Formula & Method & Remark & Result \\
\hline
amorphous As77Al23 oxide & ML-r2SCAN meta-GGA & a learned potential made the glass & estimated gap with tail states 3.44 eV \\
amorphous Sb20As10Ge18S22Te30 & ML-HSE06 hybrid DFT & a learned potential made the glass & estimated gap without tail states 1.55 eV \\
amorphous 76.5SiO$_{2}$–16.7La$_{2}$O$_{3}$–6.8Ta$_{2}$O$_{5}$ (mol%) & ML-r2SCAN meta-GGA & a learned potential made the glass & estimated gap with tail states 4.30 eV \\
amorphous Si56Ta28Al16 oxide & ML-r2SCAN meta-GGA & a learned potential made the glass & estimated gap with tail states 3.81 eV \\
amorphous Ga$_{48}$As$_{17}$Se$_{35}$ & ML-r2SCAN+D3 & a learned potential made the glass & estimated gap without tail states 1.83 eV \\
amorphous As35Y29La28Ti8 oxide & ML-r2SCAN meta-GGA & a learned potential made the glass & estimated gap with tail states 3.67 eV \\
amorphous As$_{23}$Si$_{13}$Se$_{64}$ & ML-r2SCAN+D3 & a learned potential made the glass & estimated gap without tail states 1.94 eV \\
amorphous Ga31As8Se61 & ML-HSE06 hybrid DFT & a learned potential made the glass & estimated gap without tail states 2.34 eV \\